{"compound": "K2Te", "space_group": "Fm-3m", "system": "Ba on K's site, in the growth that favours it most", "method": "ML-r²SCAN+rVV10 with HSE06 band edges", "remark": "further charges may be stable", "defect formation energy ΔHD,q (q = +1, EF = EV) [eV]": -2.06}
{"compound": "Na2Sr6Si4O15", "space_group": "No. 13", "system": "F-on-O substitution (FO), growth conditions most conducive to defect formation", "method": "ML-r²SCAN with HSE06 band edges", "remark": "further charges may be stable", "defect formation energy ΔHD,q (q = +1, EF = EV) [eV]": -2.94}
{"compound": "Sr(OH)F", "space_group": "No. 62", "system": "F-on-O antisite defect (FO), growth conditions most conducive to defect formation", "method": "ML-r²SCAN+rVV10 with HSE06 band edges", "remark": "further charges may be stable", "defect formation energy ΔHD,q (q = +1, EF = EV) [eV]": -1.73}
{"compound": "BaS3", "space_group": "No. 113", "system": "N-on-S substitution (NS), growth conditions most conducive to defect formation", "method": "ML-r²SCAN+rVV10 with HSE06 band edges", "remark": "further charges may be stable", "defect formation energy ΔHD,q (q = +1, EF = EV) [eV]": 2.40}
{"compound": "K2AgSb", "space_group": "No. 63", "system": "Se-on-Sb substitution (SeSb), growth conditions most conducive to defect formation", "method": "ML-r²SCAN+rVV10 with HSE06 band edges", "remark": "further charges may be stable", "defect formation energy ΔHD,q (q = +1, EF = EV) [eV]": 0.20}
{"compound": "SbO(VO4)", "space_group": "P212121", "system": "V on Sb's site, in the growth that favours it most", "method": "ML-r²SCAN with HSE06 band edges", "remark": "further charges may be stable", "defect formation energy ΔHD,q (q = +1, EF = EV) [eV]": -0.09}
{"compound": "Cu2GaAlSe2S2", "space_group": "No. 5", "system": "F-on-S substitution (FS), growth conditions most conducive to defect formation", "method": "ML-r²SCAN with HSE06 band edges", "remark": "further charges may be stable", "defect formation energy ΔHD,q (q = +1, EF = EV) [eV]": 0.99}
{"compound": "MgAl2S4", "space_group": "No. 166", "system": "Ni-on-Mg substitution (NiMg), growth conditions most conducive to defect formation", "method": "ML-r²SCAN+rVV10 with HSE06 band edges", "remark": "further charges may be stable", "defect formation energy ΔHD,q (q = +1, EF = EV) [eV]": -0.24}
{"compound": "MgZnSnGeP4", "space_group": "No. 161", "system": "Zn vacancy (VZn), growth conditions most conducive to defect formation", "method": "ML-r²SCAN with HSE06 band edges", "remark": "further charges may be stable", "defect formation energy ΔHD,q (q = +1, EF = EV) [eV]": 1.85}
{"compound": "NaAsS3", "space_group": "No. 63", "system": "Tb-on-Na substitution (TbNa), growth conditions most conducive to defect formation", "method": "ML-r²SCAN with HSE06 band edges", "remark": "further charges may be stable", "defect formation energy ΔHD,q (q = +1, EF = EV) [eV]": 0.56}
{"compound": "Y2Si2O7", "space_group": "Fd-3m", "system": "Si on Y's site, in the growth that favours it most", "method": "ML-r²SCAN with HSE06 band edges", "remark": "further charges may be stable", "defect formation energy ΔHD,q (q = +1, EF = EV) [eV]": -1.45}
{"compound": "Mg2Be6HgTe9", "space_group": "No. 136", "system": "Be vacancy (VBe), growth conditions most conducive to defect formation", "method": "ML-r²SCAN+rVV10 with HSE06 band edges", "remark": "further charges may be stable", "defect formation energy ΔHD,q (q = +1, EF = EV) [eV]": 1.73}
{"compound": "Y2Ge2O7", "space_group": "No. 12", "system": "Os-on-Y substitution (OsY), growth conditions most conducive to defect formation", "method": "ML-r²SCAN with HSE06 band edges", "remark": "further charges may be stable", "defect formation energy ΔHD,q (q = +1, EF = EV) [eV]": -0.78}
{"compound": "BaCuScS3", "space_group": "No. 63", "system": "Li-on-Cu substitution (LiCu), growth conditions most conducive to defect formation", "method": "ML-r²SCAN+rVV10 with HSE06 band edges", "remark": "further charges may be stable", "defect formation energy ΔHD,q (q = +1, EF = EV) [eV]": 0.67}
{"compound": "Bi2Si3O9", "space_group": "P63/m", "system": "F on O's site, in the growth that favours it most", "method": "ML-r²SCAN with HSE06 band edges", "remark": "further charges may be stable", "defect formation energy ΔHD,q (q = +1, EF = EV) [eV]": -1.73}
{"compound": "Ba2Si5N8", "space_group": "No. 31", "system": "O-on-N substitution (ON), growth conditions most conducive to defect formation", "method": "ML-r²SCAN with HSE06 band edges", "remark": "further charges may be stable", "defect formation energy ΔHD,q (q = +1, EF = EV) [eV]": -1.86}
{"compound": "Pd2MgSiSe4", "space_group": "No. 31", "system": "Br-on-Se substitution (BrSe), growth conditions most conducive to defect formation", "method": "ML-r²SCAN with HSE06 band edges", "remark": "further charges may be stable", "defect formation energy ΔHD,q (q = +1, EF = EV) [eV]": 0.45}
{"compound": "Mg2HgS3", "space_group": "No. 43", "system": "Cl-on-S substitution (ClS), growth conditions most conducive to defect formation", "method": "ML-r²SCAN with HSE06 band edges", "remark": "further charges may be stable", "defect formation energy ΔHD,q (q = +1, EF = EV) [eV]": -1.15}
{"compound": "Mg5Ag2Sb4", "space_group": "I-4", "system": "Se on Sb's site, in the growth that favours it most", "method": "ML-r²SCAN with HSE06 band edges", "remark": "further charges may be stable", "defect formation energy ΔHD,q (q = +1, EF = EV) [eV]": 0.45}
{"compound": "zircon-type HfSiO4", "system": "Cl-on-O substitution (ClO), growth conditions most conducive to defect formation", "method": "ML-r²SCAN with HSE06 band edges", "remark": "further charges may be stable", "defect formation energy ΔHD,q (q = +1, EF = EV) [eV]": -1.06}
{"compound": "KSb", "space_group": "No. 14", "system": "O-on-Sb substitution (OSb), growth conditions most conducive to defect formation", "method": "ML-r²SCAN+rVV10 with HSE06 band edges", "remark": "further charges may be stable", "defect formation energy ΔHD,q (q = +1, EF = EV) [eV]": 1.46}
{"compound": "BaWTeO5F2", "space_group": "No. 14", "system": "H interstitial defect (H_i), growth conditions most conducive to defect formation", "method": "ML-r²SCAN with HSE06 band edges", "remark": "further charges may be stable", "defect formation energy ΔHD,q (q = +1, EF = EV) [eV]": -1.99}
{"compound": "RbYS2", "space_group": "R-3m", "system": "interstitial H, in the growth that favours it most", "method": "ML-r²SCAN+rVV10 with HSE06 band edges", "remark": "further charges may be stable", "defect formation energy ΔHD,q (q = +1, EF = EV) [eV]": 0.00}
{"compound": "MgHgSi2P4", "space_group": "No. 82", "system": "H interstitial defect (H_i), growth conditions most conducive to defect formation", "method": "ML-r²SCAN with HSE06 band edges", "remark": "further charges may be stable", "defect formation energy ΔHD,q (q = +1, EF = EV) [eV]": 0.26}
{"compound": "ordered Mg0.5Zn0.5Se", "space_group": "No. 115", "system": "Se-on-Zn antisite defect (SeZn), growth conditions most conducive to defect formation", "method": "ML-r²SCAN+rVV10 with HSE06 band edges", "remark": "further charges may be stable", "defect formation energy ΔHD,q (q = +1, EF = EV) [eV]": 0.93}
{"compound": "K3Na3AlGaF12", "space_group": "No. 33", "system": "H interstitial defect (H_i), growth conditions most conducive to defect formation", "method": "ML-r²SCAN with HSE06 band edges", "remark": "further charges may be stable", "defect formation energy ΔHD,q (q = +1, EF = EV) [eV]": -3.40}
{"compound": "AlSb", "space_group": "No. 186", "system": "Si-on-Al substitution (SiAl), growth conditions most conducive to defect formation", "method": "ML-r²SCAN+rVV10 with HSE06 band edges", "remark": "further charges may be stable", "defect formation energy ΔHD,q (q = +1, EF = EV) [eV]": 0.18}
{"compound": "Al2TiO5", "space_group": "Cmcm", "system": "Mg on O's site, in the growth that favours it most", "method": "ML-r²SCAN with HSE06 band edges", "remark": "further charges may be stable", "defect formation energy ΔHD,q (q = +1, EF = EV) [eV]": -0.31}
{"compound": "SiS2", "space_group": "No. 122", "system": "As-on-Si substitution (AsSi), growth conditions most conducive to defect formation", "method": "ML-r²SCAN with HSE06 band edges", "remark": "further charges may be stable", "defect formation energy ΔHD,q (q = +1, EF = EV) [eV]": -0.76}
{"compound": "Hf2Pt2GaSb", "space_group": "No. 122", "system": "N-on-Sb substitution (NSb), growth conditions most conducive to defect formation", "method": "ML-r²SCAN with HSE06 band edges", "remark": "further charges may be stable", "defect formation energy ΔHD,q (q = +1, EF = EV) [eV]": 5.99}
{"compound": "Ba3Y2O6", "space_group": "I4/mmm", "system": "Mg on Y's site, in the growth that favours it most", "method": "ML-r²SCAN with HSE06 band edges", "remark": "further charges may be stable", "defect formation energy ΔHD,q (q = +1, EF = EV) [eV]": 0.42}
{"compound": "CsHoCdTe3", "space_group": "No. 63", "system": "Ce-on-Ho substitution (CeHo), growth conditions most conducive to defect formation", "method": "ML-r²SCAN+rVV10 with HSE06 band edges", "remark": "further charges may be stable", "defect formation energy ΔHD,q (q = +1, EF = EV) [eV]": -0.24}